Estimated by a model fitted to DFT

SiC [P63mc], Sc migration by the vacancy mechanism, 4H, on C's site, paired with a vacancy of C, charge +3 by surrogate DFT (r2SCAN) → migration barrier 4.97 eV
indium phosphide, Hᵢ migration, q=-1 by ML-predicted DFT (r2SCAN) → migration barrier 1.12 eV
boron nitride [F4̄3m], Ptᵢ migration, zinc-blende, q=0 by ML-hybrid DFT (HSE06) → migration barrier 1.26 eV
hafnium oxide [P2₁/c], vacancy-mediated Se diffusion on the O sublattice, monoclinic, q=0 by ML-estimated DFT (r2SCAN) → migration barrier 3.13 eV
C [Fd-3m], O migration by the vacancy mechanism, diamond-cubic, on C's site, paired with a vacancy of C, charge -2 by surrogate DFT (r2SCAN) → migration barrier 6.03 eV
aluminum arsenide, vacancy-mediated Nb diffusion on the Al sublattice, q=-1 by surrogate DFT (r2SCAN) → migration barrier 2.05 eV
zinc sulfide [F4̄3m], vacancy-mediated Y diffusion on the Zn sublattice, zinc-blende, q=-1 by ML-DFT (r2SCAN) → migration barrier 1.58 eV